# Neural-network predictions for real and hypothetical materials

With ML-r2SCAN+U shifted to the HSE06 gap, we obtain for BaLuLiCeO5 [#99] a Abbe number of 28.

With ML-r2SCAN meta-GGA, we obtain for LaY2V4CrGe6 [P-3m1] an absorption of a small sphere in water (700 to 1350 nm) of 4.8 μm²/μm³.

Calculations on Sr6FeRh intermetallic [#148] with ML-r2SCAN meta-GGA yield an interband ε2 (0.5 eV) of 50.

Calculations on Ag2Cu(CO3)2 [#2] with ML-r2SCAN meta-GGA yield a minimum lattice thermal conductivity of 0.79 W/(m K).

With ML-r2SCAN meta-GGA, we obtain for FeOBr [#139] an elastic constant (C13) of 11 GPa.

With ML-r2SCAN+rVV10, we obtain for a bcc Li(100)/γ-Sr2GeSe4(100) junction, coincidence cell 2 a shortest distance across of 2.4 Å.

With ML-r2SCAN meta-GGA, we obtain for TiTaAuN (titanium tantalum gold nitride) [#166] a volume of 14 Å³/atom.

Calculations on Pr3Y3MgCu2 intermetallic [#129] with ML-r2SCAN meta-GGA yield a highest plasma frequency of 2.3 eV.

Calculations on BaLa2O4 (barium lanthanum oxide) [#227] with ML-r2SCAN meta-GGA yield a highest phonon frequency of 505 cm-1.

With ML-HSE06 hybrid DFT, we obtain for the Ge2AgCuO4 (10-13) surface [#187] (from the bulk band edges) an electron affinity of 4.0 eV.

With ML-r2SCAN meta-GGA, we obtain for Ca3Pt8Ru [R3m] a volume of 18 Å³/atom.

With ML-r2SCAN0, we obtain for Cs4Ba3MgH3Br9 [#2] an estimated least direct gap of 6.3 eV.